Estimated by a model fitted to DFT

Formula; Symmetry; Case; Functional; Remark; Result
α-quartz SiO2; P3221; Mg on Si's site next to interstitial Na; ML-HSE; shallow levels aren't counted; double donor level (2+/+) below Ec 7.5 eV
ceria (CeO2); Fm-3m; B on Ce's site next to Si on Ce's site; ML-HSE; -; complex binding energy ((B_Ce-Si_Ce) (q = +1) from B_Ce (q = +1) + Si_Ce (q = 0), energy cost of separating the pair) 0.89 eV
wurtzite aluminum nitride; P6₃mc; As-on-N substitution next to a Li-on-Al substitution (As_N–Li_Al); surrogate HSE; shallow levels aren't counted; transition level (4+/3+) below Ec 4.91 eV
monoclinic hafnia; P2₁/c; P-on-O substitution next to a Ta-on-Hf substitution (P_O–Ta_Hf); ML-HSE; -; complex binding energy ((P_O-Ta_Hf) (q = +2) from P_O (q = +1) + Ta_Hf (q = +1), energy cost of separating the pair) 0.14 eV
wurtzite zinc oxide; P6₃mc; Li-on-Zn substitution next to an interstitial K atom (Li_Zn–Kᵢ); ML-predicted HSE; -; complex binding energy ((Li_Zn-Kᵢ) (q = 0) from Li_Zn (q = -1) + Kᵢ (q = +1), energy cost of separating the pair) 0.85 eV
hafnon (hafnium silicate); -; Fe-on-Hf substitution next to a Hf vacancy defect (Fe_Hf–Vac_Hf); ML-predicted HSE; shallow levels aren't counted; triple acceptor level (2−/3−) above Ev 2.06 eV
sinoite (disilicon dinitride oxide); -; P-on-Si substitution next to an interstitial Na atom (P_Si–Naᵢ); surrogate HSE; shallow levels aren't counted; transition level (2+/0) below Ec 3.21 eV
diamond-cubic silicon; Fd3̄m; La–vacancy pair moving on the Si sublattice, 1- charge state; ML-predicted r²SCAN; -; migration barrier 2.57 eV